Estimated by a model fitted to DFT

Within ML-estimated r²SCAN+rVV10, hafnium (10-10) [P6<sub>3</sub>/mmc] on a silver (110) [Fm-3m] substrate is found to have a work of separation of 2.66 J/m².
terbium arsenide (100) [Fm-3m] on a sodium iodide (100) [Fm-3m] substrate was studied in ML-estimated r²SCAN+rVV10 (remark: this method failed a lab check: work of separation), where its work of separation equals 0.34 J/m².
Within ML-estimated r²SCAN+rVV10, ScRh<sub>3</sub> (100) [Pm-3m] on a CoPt (001) [P4/mmm] substrate is found to have a work of separation of 5.63 J/m².
Y<sub>5</sub>Ge<sub>3</sub> (10-10) [P6<sub>3</sub>/mcm] on a BaAg<sub>2</sub> (112) [Imma] substrate was studied in ML-estimated r²SCAN+rVV10, where its work of separation equals 1.63 J/m².
copper germanium telluride (010) [Imm2] on a copper indium diselenide (101) [I-42d] substrate was studied in ML-estimated r²SCAN+rVV10 (remark: this method failed a lab check: work of separation), where its work of separation equals 0.37 J/m².
P63mc MoN(11-20) on Cmcm CrB(021) was studied in ML-estimated r²SCAN+rVV10, where its work of separation equals 5.53 J/m².
carbon (111) [Fd-3m] on an aluminum fluoride (0001) [R-3c] substrate was studied in ML-estimated r²SCAN+rVV10, where its work of separation equals 0.99 J/m².
Within ML-estimated r²SCAN+rVV10, yttrium scandate (100) [Pnma] on a copper tungsten sulfide (001) [I-42m] substrate is found to have a work of separation of 0.35 J/m².
Within ML-estimated r²SCAN+rVV10, diplatinum silicide (101) [I4/mmm] on a KSmS<sub>2</sub> (10-14) [R-3m] substrate (remark: this method failed a lab check: work of separation) is found to have a work of separation of 0.97 J/m².
N-terminated ε-TaN-structured tantalum nitride (11−21) with a titanium aluminide (101) overlayer was studied in ML-estimated r²SCAN+rVV10 (remark: this method has passed no lab check, and failed one on pairs that react), where its work of separation equals 3.46 J/m².
Within ML-estimated r²SCAN+rVV10, P63/mmc Tb(0001) on P63mc ZnO(0001)A (remark: this method failed a lab check: work of separation) is found to have a work of separation of 4.38 J/m².
Within ML-estimated r²SCAN+rVV10, niobium gallium carbide (0001) [P6<sub>3</sub>/mmc] on a terbium (10-10) [P6<sub>3</sub>/mmc] substrate is found to have a work of separation of 3.24 J/m².